Surrogate-model predictions

* molybdenite (MoS$_2$) (P6$_3$/mmc), aluminum–phosphorus complex (Al$_{Mo}$–P$_{Mo}$): ML-predicted HSE06 (remark: shallow levels aren't counted) E(−/2−) - E$_{VBM}$ 0.53 eV
* zinc-blende GaSb (F-43m), vacancy-mediated nickel diffusion on the gallium sublattice, singly positive: ML-estimated r2SCAN migration barrier 1.27 eV
* diamond cubic Si, tellurium–chromium complex (Te$_{Si}$–Cr$_{i}$): ML-predicted HSE06 complex binding energy for (Te$_{Si}$–Cr$_{i}$)$^{2+}$ formed from Te$_{Si}^{+}$ + Cr$_{i}^{+}$ (isolated defects minus complex) 0.17 eV
* InGaZnO$_4$ (P2/m), tin–vacancy complex (Sn$_{Zn}$–v$_{In}$), atomically ordered alloy: ML-estimated HSE06 complex binding energy for (Sn$_{Zn}$–v$_{In}$)$^{2+}$ formed from Sn$_{Zn}^{2+}$ + v$_{In}^{0}$ (isolated defects minus complex) 0.38 eV
* zinc-blende GaP, lanthanum–magnesium complex (La$_{Ga}$–Mg$_{Ga}$): ML-HSE06 complex binding energy for (La$_{Ga}$–Mg$_{Ga}$)$^{-}$ formed from La$_{Ga}^{0}$ + Mg$_{Ga}^{-}$ (isolated defects minus complex) 0.02 eV
* rutile SnO$_2$, carbon–nitrogen complex (C$_{Sn}$–N$_{i}$): surrogate HSE06 complex binding energy for neutral pair from neutral constituents (isolated defects minus complex) 1.79 eV
* HfO2 (P21/c), Ru migration by the interstitial mechanism, monoclinic, charge +1: ML-predicted HSE06 migration barrier 3.15 eV
* zinc-blende CdTe (F-43m), vacancy of Te next to interstitial O: surrogate HSE06 complex binding energy for (v$_{Te}$–O$_{i}$)$^{2+}$ formed from v$_{Te}^{2+}$ + O$_{i}^{0}$ (isolated defects minus complex) 0.65 eV